Approximate values from a learned model for materials that may not exist (not first-principles results):

Calculations on the interface of In₀.₁₂₅Al₀.₅Ga₀.₃₇₅N with Ga₀.₉₃₇₅Al₀.₀₆₂₅N, pseudomorphic on GaN(0001) with ML-HSE06 + spin-orbit coupling (remark: this method failed a lab check) yield a conduction band step from the first layer to the second layer of -0.1 eV.
Calculations on the interface of GaSb₀.₆₂₅As₀.₃₇₅ with AlP₀.₆₈₇₅As₀.₃₁₂₅, pseudomorphic on InP(001) with ML-HSE06 + spin-orbit coupling (remark: this method failed a lab check) yield a conduction band step from the first layer to the second layer of -0.2 eV.
With ML-HSE06 + spin-orbit coupling, we obtain for In0.4375Ga0.5625As/In0.125Al0.875As on GaAs(001) (remark: this method failed a lab check) a conduction band step from the first layer to the second layer of 0.5 eV.
Calculations on the interface of GaSb₀.₀₆₂₅As₀.₉₃₇₅ with Ga₀.₇₅Al₀.₂₅As, pseudomorphic on InP(001) with ML-HSE06 + spin-orbit coupling (remark: this method failed a lab check) yield a conduction band step from the first layer to the second layer of 0.3 eV.
Calculations on the interface of InP₀.₃₁₂₅As₀.₆₈₇₅ with Sn₀.₁₂₅Ge₀.₈₇₅, pseudomorphic on Si₀.₅₉Ge₀.₄₁(001) with ML-HSE06 + spin-orbit coupling (remark: this method failed a lab check) yield a conduction band step from the first layer to the second layer of 0.3 eV.
With ML-HSE06 + spin-orbit coupling, we obtain for AlAs0.75P0.25/InSb on GaAs(001) (remark: this method failed a lab check) a conduction band step from the first layer to the second layer of -0.3 eV.
Calculations on the interface of Si₀.₁₅₆₂₅Ge₀.₇₅Sn₀.₀₉₃₇₅ with Ge₀.₉₀₆₂₅Si₀.₀₉₃₇₅, pseudomorphic on Si(001) with ML-HSE06 + spin-orbit coupling (remark: this method failed a lab check) yield a conduction band step from the first layer to the second layer of 0.1 eV.
With ML-HSE06 + spin-orbit coupling, we obtain for In0.1875Al0.0625Ga0.75As/In0.125Ga0.875As on GaAs(001) (remark: this method failed a lab check) a conduction band step from the first layer to the second layer of 0.0 eV.
With ML-HSE06 + spin-orbit coupling, we obtain for the interface of Si₀.₇₈₁₂₅Ge₀.₁₅₆₂₅Sn₀.₀₆₂₅ with AlAs, pseudomorphic on Si(110) (remark: this method failed a lab check) a conduction band step from the first layer to the second layer of 0.0 eV.
Calculations on the interface of Hg₀.₁₈₇₅Zn₀.₅Mg₀.₃₁₂₅S₀.₂₅Te₀.₇₅ with Zn₀.₃₁₂₅Mg₀.₆₈₇₅Se₀.₀₆₂₅Te₀.₉₃₇₅, pseudomorphic on Zn₀.₆₂₅Cd₀.₃₇₅Te(001) with ML-HSE06 + spin-orbit coupling (remark: this method failed a lab check) yield a conduction band step from the first layer to the second layer of 0.8 eV.
Calculations on the interface of Ga₀.₃₁₂₅In₀.₆₈₇₅As with In₀.₅₆₂₅Al₀.₂₅Ga₀.₁₈₇₅As₀.₈₁₂₅P₀.₁₈₇₅, pseudomorphic on In₀.₆₂₅Al₀.₃₇₅As(001) with ML-HSE06 + spin-orbit coupling (remark: this method failed a lab check) yield a conduction band step from the first layer to the second layer of 0.4 eV.
Calculations on the interface of AlSb₀.₀₆₂₅As₀.₉₃₇₅ with Ga₀.₈₇₅In₀.₁₂₅As, pseudomorphic on Al₀.₇₅Ga₀.₂₅As(001) with ML-HSE06 + spin-orbit coupling (remark: this method failed a lab check) yield a conduction band step from the first layer to the second layer of -0.2 eV.